Estimated by a model fitted to DFT

Task: estimate the estimated r²SCAN+rVV10 result for C15 PrMg₂(110) grown on cubic CsBr(110) (remark: this method failed a lab check: work of separation).
Answer: work of separation 0.49 J m⁻²

Task: estimate the estimated r²SCAN+rVV10 result for monoclinic CuAl(112̄) grown on rutile RuO₂(100).
Answer: work of separation 3.02 J m⁻²

Q: What does estimated r²SCAN+rVV10 give for Pna21 ZnCl2(010) on Fm-3m NaCl(100)?
A: The work of separation is 0.29 J m⁻².

Q: What does estimated r²SCAN+rVV10 give for CsCl-type SmRh(100) grown on rock-salt ErAs(100)?
A: The work of separation is 2.42 J m⁻².

Task: estimate the estimated r²SCAN+rVV10 result for I4/mcm V5Si3(110) on R3m BaTiO3(11-20) (remark: this method failed a lab check: work of separation).
Answer: work of separation 2.27 J m⁻²

Task: estimate the estimated r²SCAN+rVV10 result for hexagonal YGa₂(0001) grown on cubic ScS(100).
Answer: work of separation 1.43 J m⁻²

Q: What does estimated r²SCAN+rVV10 give for tetragonal WO₃(001) grown on cubic CuCl(100)?
A: The work of separation is 0.86 J m⁻².

Task: estimate the estimated r²SCAN+rVV10 result for hexagonal ZrNi₃(0001) grown on hexagonal BN(0001) (remark: this method failed a lab check: work of separation).
Answer: work of separation 0.55 J m⁻²

Task: estimate the estimated r²SCAN+rVV10 result for bcc Mo(100) grown on orthorhombic MgTi₂O₅(110) (remark: this method failed a lab check: work of separation).
Answer: work of separation 2.07 J m⁻²

Q: What does estimated r²SCAN+rVV10 give for Pnma PtGe(001) on P4mm PbTiO3(100) (remark: this method failed a lab check: work of separation)?
A: The work of separation is 1.18 J m⁻².

Q: What does estimated r²SCAN+rVV10 give for cubic LaSb(100) grown on cubic TaN(100)?
A: The work of separation is 1.32 J m⁻².

Q: What does estimated r²SCAN+rVV10 give for P63mc PbI2(0001) [4H polytype] on P-3m1 Sm2O2Se(01-11)?
A: The work of separation is 0.16 J m⁻².

Task: estimate the estimated r²SCAN+rVV10 result for cubic Ir₃Ge₇(100) grown on tetragonal FeNi(001).
Answer: work of separation 3.18 J m⁻²

Task: estimate the estimated r²SCAN+rVV10 result for P-31m Ta2N(0001) on I-42d CuInTe2(110) (remark: this method failed a lab check: work of separation).
Answer: work of separation 2.58 J m⁻²

Task: estimate the estimated r²SCAN+rVV10 result for P6/mmm ZrB2(11-20) on Cmcm InVO4(011) (remark: this method failed a lab check: work of separation).
Answer: work of separation 2.21 J m⁻²

Task: estimate the estimated r²SCAN+rVV10 result for cubic PbTiO₃(110) grown on tetragonal ZnGeAs₂(110).
Answer: work of separation 1.2 J m⁻²